Throughout this document, values are a machine-learned model's estimates of what the named functional would produce, not calculations or measurements. Some random noise has been added.

Using surrogate HSE06, we find that the pairing energy (isolated neutral defects minus neutral pair, positive if bound) for SiGe (F-43m) containing H substituting for Ge and Mg on the Ge sublattice as nearest neighbours is 1.5 eV.
This section concerns a substitutional S atom in the first coordination shell of substitutional Na in Ge, whose neutral-pair binding energy (positive when the pair is more stable than its separate neutral parts) in surrogate HSE06 is 3.4 eV.
When interstitial vanadium at the boundary between Si(111) and a film of Zr5Ge3 (remark: an idealized interface) is treated with surrogate r2SCAN, the segregation energy per atom (most stable interface position minus a position inside the semiconductor) is -2.8 eV.
For B at a site normally held by Ge at the boundary between Ge(001) and a film of Sr (remark: an idealized interface), surrogate r2SCAN gives the segregation energy (dopant energy at the best interface site minus that inside the semiconductor) as about -0.2 eV.
Surrogate HSE06 | litharge-type SnO containing substitutional Sc on the Sn site and the O interstitial as nearest neighbours | defect binding energy (pair and separate parts all uncharged, positive means bound) | 0.93 eV
For an overlayer of Pd(111) on baddeleyite-type HfO2(111) with 6.2e14 atoms/cm² of N at the buried interface (remark: this method failed a lab check: a work of adhesion's change between two substrates), the relaxed work of separation at the surrogate r2SCAN+rVV10 level of theory is 0.8 J/m².
If you need the pair binding strength (energy by which the neutral pair lies below its separate neutral constituents) for the F interstitial next to Mg substituting for Cd in zinc-blende CdTe, surrogate HSE06 gives about 1.46 eV.
Evaluating the interfacial work of separation for ZrN(001) (rock salt structure) covered first with S impurities at 1.3e15 cm⁻² and then with CuZn(110) (remark: this method has passed no lab check, and failed one on pairs that react) with surrogate r2SCAN+rVV10 gives about 1.3 J/m².
With exchange and correlation described by surrogate HSE06, the defect-pair binding energy (all species neutral, positive for attraction) for the B interstitial paired with an extra H atom between lattice sites at nearest-neighbour distance in SiGe (F-43m) is 2.4 eV.
For the solute segregation energy (energy with the dopant at its preferred interface site less that with it in the semiconductor) of the S interstitial at an interface site in the Pd2Ge (Fe2P type)/Si(111) stack (remark: an idealized interface), surrogate r2SCAN yields -0.64 eV.
Q: What is the surrogate r2SCAN+rVV10 film-substrate work of separation (including relaxation, with the impurity remaining on the surface where it is more stable) for Os(0001) bonded to ZrO2-ended cubic perovskite-type BaZrO3(001) with 10.4 atoms of Cl per square nanometre in between (remark: this method failed a lab check: a work of adhesion's change between two substrates)? A: 0.9 J/m2.
